compound & symmetry & functional & shear modulus G [GPa] \\
\hline
rhombohedral Y$_9$Zr$_{10}$N$_{20}$ & R$\bar{3}$m, rhombohedral & ML-r2SCAN & 143 \\
cubic SrPtHf & P2$_1$3, cubic & ML-r2SCAN+rVV10 & 21.3 \\
rhombohedral Ce$_5$Fe$_2$O$_6$ & R$\bar{3}$m, rhombohedral & ML-r2SCAN & 58 \\
trigonal Ca$_3$LaSc$_3$TlOs$_2$ & P31m, trigonal & ML-r2SCAN & 21.3 \\
monoclinic Dy$_4$Sc$_6$InSe$_5$S$_3$ & C2, monoclinic & ML-r2SCAN+rVV10 & 52 \\
monoclinic Cs$_4$K$_2$CuTi$_2$O$_8$ & P2/m, monoclinic & ML-r2SCAN & 14.2 \\
hexagonal Cu$_5$InAl$_2$Ga$_4$O$_{13}$ & P$\bar{6}$m2, hexagonal & ML-r2SCAN+U & 66 \\
monoclinic Ta$_4$Nb$_4$AlGaGe$_2$ & P2/m, monoclinic & ML-r2SCAN & 92 \\
orthorhombic La$_3$NbO$_4$Te$_2$F$_2$ & Pnma, orthorhombic & ML-r2SCAN & 42.5 \\
tetragonal Y$_{12}$Al$_6$PoO$_2$ & I$\bar{4}$, tetragonal & ML-r2SCAN+rVV10 & 39.1 \\
orthorhombic Ba$_{14}$Sr$_2$AsN$_7$F$_8$ & Cmc2$_1$, orthorhombic & ML-r2SCAN & 19.1 \\
triclinic K$_2$La(H$_2$P$_2$O$_7$)$_2$·2H$_2$O & P$\bar{1}$, triclinic & ML-r2SCAN+U & 13.6 \\
V3WAl8Ga4 & Imm2 & ML-r2SCAN & 96 \\
rhombohedral Al$_2$InAgTe$_2$C$_2$ & R3m, rhombohedral & ML-PBEsol & 31.1 \\
MgIr8Al7 & R-3m & ML-r2SCAN & 137 \\
tetragonal Ba$_2$PtGa$_7$ & P4mm, tetragonal & ML-r2SCAN & 31.6 \\